Estimates for ideal, clean interfaces

According to ML-r2SCAN+rVV10, orthorhombic FeB(210)/TaN(10-10) (P-6m2) has an ideal work of separation of 2.22 J m-2.

According to ML-r2SCAN+rVV10, the Os(0001)/Bi2O3(010) (bismite structure) interface (remark: this method failed a lab check: a work of adhesion's change between two substrates) has an ideal work of separation of 1.12 J m-2.

At the ML-r2SCAN+rVV10 level, rhombohedral Ti5Al2C3(0001)/β-Co(111) shows an ideal work of separation of 5.04 J m-2.

According to ML-r2SCAN+rVV10, Pm-3m LuMg(100) on Fm-3m Rh(110) has an ideal work of separation of 5.03 J m-2.

According to ML-r2SCAN+rVV10, Im-3m Ta(100) on I4/mcm W5Si3(100) has an ideal work of separation of 3.58 J m-2.

At the ML-r2SCAN+rVV10 level, rhombohedral LiPb(11-20)/tetragonal SrTiN2(001) (remark: this method failed a lab check: work of separation) shows an ideal work of separation of 0.67 J m-2.

According to ML-r2SCAN+rVV10, orthorhombic Cu2GeTe3(101)/trigonal HfSe2(0001) (remark: this method failed a lab check: work of separation) has an ideal work of separation of 0.34 J m-2.

According to ML-r2SCAN+rVV10, P63/m Ba4Ta2O9(0001) on P-3m1 CaMg2N2(0001) has an ideal work of separation of 0.31 J m-2.

At the ML-r2SCAN+rVV10 level, Cc Cu2GeS3(010) on Cmc21 BaMgF4(010) shows an ideal work of separation of 0.27 J m-2.

According to ML-r2SCAN+rVV10, Fm-3m Ag(100) on P63/mmc La(0001) has an ideal work of separation of 2.08 J m-2.

At the ML-r2SCAN+rVV10 level, monoclinic Ga2O3(100)/tetragonal Ba3In2O6(001) shows an ideal work of separation of 0.85 J m-2.

According to ML-r2SCAN+rVV10, trigonal MgO2H2(0001)/cubic KMgF3(100) has an ideal work of separation of 0.37 J m-2.

At the ML-r2SCAN+rVV10 level, Pm-3m SrHg(111) on P6/mmm LaZn5(11-21) shows an ideal work of separation of 1.64 J m-2.

At the ML-r2SCAN+rVV10 level, face-centered cubic Ni(111)/tetragonal YSi2(103) shows an ideal work of separation of 3.29 J m-2.

According to ML-r2SCAN+rVV10, the CoAl(110)/LaGaO3(100) (orthorhombic perovskite structure) interface (remark: this method failed a lab check: a work of adhesion's change between two substrates) has an ideal work of separation of 1.67 J m-2.

According to ML-r2SCAN+rVV10, Co(0001) on IrSi(011) (MnP structure) (remark: this method has passed no lab check, and failed one on pairs that react) has an ideal work of separation of 3.52 J m-2.